Rough figures, taken from calculations and perturbed at random

Compound & Space group & Case & Functional & (-/0) CTL below the CBM [eV] \\
\hline
wurtzite AlN & P63mc & Y on Al's site next to Zr on Al's site & approximate HSE06 & 0.69 \\